Approximate values from a learned model.

TaSi2 on GaSb(110) | ML-DFT-r2SCAN | interface energy: 1.53 J/m²
GdPt<sub>2</sub>Ge<sub>2</sub>(102) [P4/nmm, No. 129] | ML-DFT-r2SCAN | E<sub>surf</sub>: 1.15 J/m²
MoBaNaF<sub>6</sub> [P312] | ML-r2SCAN+U | electron band mass: 0.62 m_e
InLi<sub>2</sub>Br<sub>17</sub> [C2/m] | ML-r2SCAN+rVV10 (remark: without LO-TO splitting) | maximum zone-center phonon frequency (no LO-TO splitting): 291 cm⁻¹
Sn<sub>2</sub>Zn<sub>3</sub>P<sub>4</sub>Te [Cmc2<sub>1</sub>], P-on-Te antisite (PTe) | ML-DFT-HSE06 (remark: further charges may be stable) | (+/0) donor level above the valence band: 0.01 eV
AlInP<sub>2</sub>(100) [zincblende (110)] with a lanthanum copper oxyselenide (100) overlayer | ML-r2SCAN+rVV10 (remark: this method failed a lab check) | work of separation W<sub>sep</sub>: 0.93 J/m²
C10H9CuN3O6PV [P-1] | ML-r2SCAN+rVV10 | electron band mass: 20.8 m_e
CuCaNa<sub>2</sub>F<sub>6</sub> [P1] | ML-DFT-r2SCAN | electron band mass: 37 m_e
TiNi2Ga on diamond(001) | ML-DFT-r2SCAN | interface energy: 3.76 J/m²
CaSb<sub>4</sub>W<sub>3</sub>O<sub>20</sub> [P6<sub>3</sub>22] | ML-DFT-HSE06 | predicted energy gap: 3.91 eV
cadmium oxide (100)/monoclinic gallium oxide (100) | ML-r2SCAN+rVV10 with HSE06 band edges | valence-band edge of CdO above that of Ga<sub>2</sub>O<sub>3</sub>: 1.18 eV
Zr2Cu on GaN(0001) | ML-r2SCAN with HSE06 band edges (remark: this method failed a lab check) | φ<sub>Bn</sub>: 1.01 eV
a-Si<sub>9</sub>As<sub>6</sub>Te<sub>58</sub>Se<sub>27</sub> (at.%) | ML-r2SCAN+D3 (remark: a learned potential made the glass) | predicted energy gap excluding band tails: 1.13 eV
SeF<sub>6</sub> [I4<sub>1</sub>] | ML-DFT-HSE06 | predicted energy gap: 6.87 eV
GaZn<sub>2</sub>CuSe<sub>4</sub> [I-42m], (102) face | ML-RPBE | DFT (RPBE) adsorption energy for N*: 2.48 eV
Ta5As3 [I4/mcm] | ML-DFT-r2SCAN | average linear thermal expansion coefficient at 300 K: 8.3 ppm/°C
InCuSeS [Cc], P on the S site (PS) | ML-DD-RSH-CAM (remark: further charges may be stable) | (0/-) acceptor level above the valence band: 0.78 eV
Zn<sub>3</sub>Sb<sub>2</sub>As<sub>4</sub> [P2<sub>1</sub>/c], (100) face | ML-DFT-r2SCAN | E<sub>surf</sub>: 0.35 J/m²
Ga<sub>2</sub>In<sub>2</sub>O<sub>7</sub> [Fd-3m] | ML-DFT-HSE06 | predicted energy gap: 0.41 eV
Nb<sub>8</sub>Ga<sub>7</sub>InO<sub>32</sub> [Cm], (010) face | ML-r2SCAN+U | IP: 7.37 eV
Bi2OSe2 [P4/nmm] | ML-HSE06+D3 | predicted energy gap: 1.00 eV
amorphous Al<sub>53</sub>Ca<sub>47</sub> alloy (at.%) | ML-DFT-r2SCAN (remark: a learned potential made the glass) | gravimetric density: 2.20 g/cm^3
HfBa<sub>3</sub>Se<sub>5</sub> [C2/m] | ML-DFT-r2SCAN | formation energy per atom: -2.10 eV atom⁻¹
Ba<sub>6</sub>Po<sub>5</sub>S<sub>16</sub> [I4/mmm], (001) face, from the bulk band edges | ML-DFT-HSE06 | IP: 4.91 eV
AgCuIn<sub>10</sub>Sr<sub>2</sub> [Cm] | ML-DFT-r2SCAN | shear modulus of elasticity: 16.4 GPa
amorphous Mn50Ge22Zr19Sc9 oxide | ML-r2SCAN+rVV10 (remark: a learned potential made the glass) | gravimetric density: 4.41 g/cm^3
Os<sub>2</sub>B [P6<sub>3</sub>/mmc], (0001) face | an ML model of the study of adsorption in HSE06+D4 (starting from r2SCAN's structures) | E<sub>ads</sub> of CO (HSE06+D4): -2.48 eV
ScTi2GeN2 [P63/mmc] | ML-DFT-r2SCAN | formation energy per atom: -1.58 eV atom⁻¹
amorphous Si73Al27 oxynitride with 24% N | ML-r2SCAN+rVV10 (remark: a learned potential made the glass) | gravimetric density: 2.65 g/cm^3
Mg6Te5S [C2/m], (100) surface, from the bulk band edges | ML-DFT-HSE06 | IP: 5.23 eV
SrNa<sub>2</sub>GeO<sub>4</sub> [Pbcn] | ML-DFT-r2SCAN | bulk elastic modulus: 70 GPa
a-Si<sub>0.72</sub>Ta<sub>0.22</sub>Mg<sub>0.06</sub>O<sub>1.44</sub>N<sub>0.41</sub> | an ML model of a learned potential | specific mass: 3.70 g/cm^3